La2O10Si3 (Pbca)
functional: ML-hybrid DFT (HSE06)
high-frequency dielectric constant: 2.9

SnSrTe2 (Pmc21)
functional: ML-HSE06, on the structure from r2SCAN+rVV10
high-frequency dielectric constant (HSE06): 12

O12Se10Ta4V3Y3 (P4/n)
functional: ML-DFT (r2SCAN)
high-frequency dielectric constant: 9

C3H5NO2SZn (P212121)
functional: ML-r2SCAN+U and HSE06
high-frequency dielectric constant: 2.9